Surrogate-model predictions

Task: estimate the estimated HSE06 result for substitutional yttrium on the germanium sublattice next to an iron atom at an interstitial site in quartz-type GeO2 (remark: shallow levels aren't counted).
Answer: transition level above valence band (+3/+2) 0.09 eV

Task: estimate the estimated HSE06 result for a nearest-neighbor pair of indium substituting for zirconium and iron substituting for zirconium in monoclinic ZrO2 (remark: shallow levels aren't counted).
Answer: transition level for -2/-3 relative to the VBM 3.55 eV

Task: estimate the ML-HSE06 result for Sn occupying one Hf site adjacent to W occupying one Hf site in ferroelectric orthorhombic HfO2 (remark: shallow levels aren't counted).
Answer: ε(+2/+1) referenced to the valence band edge 3.08 eV

Task: estimate the ML-HSE06 result for the Cl_S-Cr_i complex in bulk 2H-MoS2 (remark: shallow levels aren't counted).
Answer: ε(+1/0) − E_V 1.23 eV

Q: What does estimated HSE06 give for the nearest-neighbour configuration of the Fe_Al substitutional defect and the Be_Al substitutional defect in wurtzite AlN (remark: shallow levels aren't counted)?
A: The transition level for -1/-2 relative to the VBM is 3.94 eV.

Task: estimate the estimated HSE06 result for La occupying one Mg site adjacent to interstitial C in periclase (MgO) (remark: shallow levels aren't counted).
Answer: (+3/+2) level measured from the valence band maximum 1.89 eV

Task: estimate the ML-HSE06 result for K on Ga's site next to N on As's site in cubic GaAs (remark: shallow levels aren't counted).
Answer: 0/-1 level, VBM-referenced 0.4 eV

Q: What does ML-estimated HSE06 give for a single Li atom replacing Zr and an extra K atom between lattice sites on neighbouring sites in Hf0.5Zr0.5O2 in hafnia's polar orthorhombic form, with Hf and Zr in alternate (001) planes (remark: shallow levels aren't counted)?
A: The 0/-2 level, VBM-referenced is 1.47 eV.

Q: What does estimated HSE06 give for a single Sc atom replacing Si adjacent to N at an interstitial site in 4H-SiC (remark: shallow levels aren't counted)?
A: The +1/0 thermodynamic level (from VBM) is 0.62 eV.

Task: estimate the ML-estimated HSE06 result for the Ge_Zn-Li_i complex in B4 ZnO (remark: shallow levels aren't counted).
Answer: +3/+1 charge-state transition energy above the VBM 1.89 eV

Q: What does ML-HSE06 give for substitutional N on the O sublattice next to a Be atom at an interstitial site in bixbyite In2O3 (remark: shallow levels aren't counted)?
A: The +6/+5 ionization level above the VBM is 0.4 eV.

Task: estimate the ML-predicted HSE06 result for a nearest-neighbor pair of a Cl_i interstitial and germanium at an indium site in zinc-blende InP (remark: shallow levels aren't counted).
Answer: +2/0 level relative to the VBM 0.5 eV

Q: What does estimated HSE06 give for the nearest-neighbour configuration of Mn on the Ga sublattice and one O atom in an interstitial position in wurtzite GaN (remark: shallow levels aren't counted)?
A: The transition level above valence band (+1/0) is 0.79 eV.

Q: What does estimated HSE06 give for Ti occupying one Y site in the first coordination shell of one Sc atom in place of a host Y atom in cubic Y2O3 (space group Ia-3) (remark: shallow levels aren't counted)?
A: The ε(-1/-2) referenced to the valence band edge is 5.54 eV.

Task: estimate the ML-predicted HSE06 result for a complex of boron on the silicon site and substitutional rhenium on the silicon sublattice in zinc-blende SiGe (an ordered alloy) (remark: shallow levels aren't counted).
Answer: 0/-1 ionization level above the VBM 0.84 eV

Task: estimate the estimated HSE06 result for Be on the Ga site next to a P vacancy in zinc-blende GaP (remark: shallow levels aren't counted).
Answer: ε(0/-1) referenced to the valence band edge 1.66 eV

Q: What does ML-estimated HSE06 give for C at an interstitial site next to the Zn_Sn substitutional defect in rutile SnO2 (remark: shallow levels aren't counted)?
A: The transition level for +3/+2 relative to the VBM is 0.01 eV.

Task: estimate the ML-estimated HSE06 result for a nearest-neighbor pair of a C interstitial and Hf at an Al site in α-Al2O3 (remark: shallow levels aren't counted).
Answer: transition level for +1/0 relative to the VBM 4.35 eV

Task: estimate the ML-estimated HSE06 result for the Hf_B substitutional defect in the first coordination shell of Sn on the B sublattice in cubic BN (remark: shallow levels aren't counted).
Answer: thermodynamic charge transition level (+2/+1) from the valence band 3.94 eV

Q: What does ML-estimated HSE06 give for Ag on the Si sublattice adjacent to the Na interstitial in silicon (remark: shallow levels aren't counted)?
A: The E(-1/-2) − E_VBM is 1.14 eV.

Task: estimate the ML-estimated HSE06 result for the nearest-neighbour pair of the Ag-on-Si substitution and an extra Cu atom between lattice sites in sinoite (Si2N2O) (remark: shallow levels aren't counted).
Answer: (0/-1) level measured from the valence band maximum 1.9 eV

Task: estimate the surrogate HSE06 result for the Cl_C substitutional defect and N at a site normally held by C side by side in diamond (remark: shallow levels aren't counted).
Answer: thermodynamic charge transition level (0/-1) from the valence band 4.46 eV

Task: estimate the estimated HSE result for the vanadium interstitial next to the Cl interstitial in zircon-type ZrSiO4 (remark: shallow levels aren't counted).
Answer: charge-state transition level (4+/3+) referenced to the VBM 1.69 eV

Q: What does estimated HSE06 give for a complex of an interstitial Cr atom and substitutional B on the Ga site at nearest-neighbour separation in β-Ga2O3 (remark: shallow levels aren't counted)?
A: The ε(+1/0) above the valence band maximum is 3.8 eV.